Neural-network predictions (not simulated directly)

At the ML-r²SCAN+rVV10 level, VH<sub>2</sub>(111) deposited on ScTaO<sub>4</sub>(010) (remark: this method failed a lab check) shows an interfacial work of separation of 0.80 J/m2.
At the ML-r²SCAN+rVV10 level, CdO(100) deposited on cubic CdSe(100), fit 3 (remark: this method failed a lab check) shows an interfacial work of separation of 0.76 J/m2.
At the ML-r²SCAN+rVV10 level, P63/mmc Er(0001) on Fm-3m NaF(100) (remark: this method failed a lab check) shows an interfacial work of separation of 0.54 J/m2.
According to ML-r²SCAN+rVV10, R-3 CaSnO3(0001) on Cmc21 Si2N2O(100) (remark: this method failed a lab check) has an interfacial work of separation of 0.54 J/m2.
At the ML-r²SCAN+rVV10 level, SiC(111)B [F-43m] deposited on LaCuO<sub>2</sub>(01-12) (remark: this method failed a lab check) shows an interfacial work of separation of 2.10 J/m2.
At the ML-r²SCAN+rVV10 level, CaSb<sub>2</sub>O<sub>6</sub>(10-11) deposited on ferroelectric orthorhombic HfO<sub>2</sub>(100) (remark: this method failed a lab check) shows an interfacial work of separation of 1.68 J/m2.
At the ML-r²SCAN+rVV10 level, HoTe(100) deposited on SrTiO<sub>3</sub>(100) (remark: this method failed a lab check) shows an interfacial work of separation of 1.47 J/m2.
At the ML-r²SCAN+rVV10 level, CuScO<sub>2</sub>(10-10) deposited on tetragonal Bi<sub>2</sub>O<sub>2</sub>S(101) (remark: this method failed a lab check) shows an interfacial work of separation of 0.54 J/m2.
At the ML-r²SCAN+rVV10 level, P-3m1 CaMg2Bi2(10-11) on Fm-3m ZrN(100), fit 2 (remark: this method failed a lab check) shows an interfacial work of separation of 1.01 J/m2.
At the ML-r²SCAN+rVV10 level, RhSi(100) deposited on Ag<sub>3</sub>PSe<sub>4</sub>(010) (remark: this method failed a lab check) shows an interfacial work of separation of 0.98 J/m2.
At the ML-r²SCAN+rVV10 level, NbC(100) deposited on TaAs(001), fit 3 (remark: this method failed a lab check) shows an interfacial work of separation of 3.72 J/m2.
According to ML-r²SCAN+rVV10, MoGe<sub>2</sub>(101) deposited on BaAu<sub>2</sub>O<sub>4</sub>(100) (remark: this method failed a lab check) has an interfacial work of separation of 3.71 J/m2.
At the ML-r²SCAN+rVV10 level, MoSi<sub>2</sub>(101) deposited on SnSb<sub>2</sub>Te<sub>4</sub>(0001), fit 2 (remark: this method failed a lab check) shows an interfacial work of separation of 0.74 J/m2.
At the ML-r²SCAN+rVV10 level, Ba<sub>4</sub>As<sub>2</sub>O(001) deposited on AlAs(100) (remark: this method failed a lab check) shows an interfacial work of separation of 1.17 J/m2.
At the ML-r²SCAN+rVV10 level, Cs<sub>2</sub>PbCl<sub>6</sub>(110) deposited on NbP(001) (remark: this method failed a lab check) shows an interfacial work of separation of 2.68 J/m2.
At the ML-r²SCAN+rVV10 level, P4/nmm HfSiS(001) on P21/c La2Si2O7(011) (remark: this method failed a lab check) shows an interfacial work of separation of 0.36 J/m2.
At the ML-r²SCAN+rVV10 level, R-3m KSmS2(10-14) on P-4m2 AlInP2(100) [zincblende (110)] (remark: this method failed a lab check) shows an interfacial work of separation of 0.73 J/m2.
According to ML-r²SCAN+rVV10, rhombohedral Al<sub>2</sub>O<sub>3</sub>(0001) deposited on La<sub>2</sub>TiO<sub>5</sub>(001) (remark: this method failed a lab check) has an interfacial work of separation of 2.37 J/m2.
According to ML-r²SCAN+rVV10, SrGeO<sub>3</sub>(100) deposited on NbAs(001) (remark: this method failed a lab check) has an interfacial work of separation of 1.85 J/m2.
According to ML-r²SCAN+rVV10, Bi<sub>2</sub>Al<sub>4</sub>O<sub>9</sub>(100) deposited on BeSe(110) (remark: this method failed a lab check) has an interfacial work of separation of 0.24 J/m2.
At the ML-r²SCAN+rVV10 level, Pb(111) deposited on TaN(10-10) [P-6m2], fit 2 (remark: this method failed a lab check) shows an interfacial work of separation of 1.00 J/m2.
According to ML-r²SCAN+rVV10, Pnma MoO3(100) on P-43m Cu3TaSe4(110) (remark: this method failed a lab check) has an interfacial work of separation of 0.43 J/m2.
According to ML-r²SCAN+rVV10, R-3m Bi(0001) on R-3 CrGeTe3(0001) (remark: this method failed a lab check) has an interfacial work of separation of 0.34 J/m2.
According to ML-r²SCAN+rVV10, ZrSi<sub>2</sub>(021) deposited on tetragonal GeO<sub>2</sub>(100) (remark: this method failed a lab check) has an interfacial work of separation of 1.61 J/m2.